Estimates for ideal, clean interfaces

{"formula": "TbMg(100) [Pm3̄m] on top of Si₃Ge(210) [P4̄m2] [diamond structure (310)]", "xc": "surrogate r2SCAN+rVV10", "remark": "this method failed a lab check: work of separation", "work of separation [J/m²]": 3.06}
{"formula": "Ce(111) on N-ended TaN(10−12) (tungsten carbide structure)", "xc": "surrogate r2SCAN+rVV10", "remark": "this method has passed no lab check, and failed one on pairs that react", "work of separation [J/m²]": 3.73}
{"formula": "Pt(100) [Fm3̄m] on top of Bi₂O₂Te(101) [I4/mmm]", "xc": "surrogate r2SCAN+rVV10", "remark": "this method failed a lab check: work of separation", "work of separation [J/m²]": 2.21}
{"formula": "AlInN₂(010) [Pmc2₁] [wurtzite (10-10)] on top of BaCO₃(001) [Pnma]", "xc": "surrogate r2SCAN+rVV10", "work of separation [J/m²]": 1.24}